CaIrBa2 (R3m, no. 160); ML-PBEsol+SOC; ρ(300 K) 41 μΩ·cm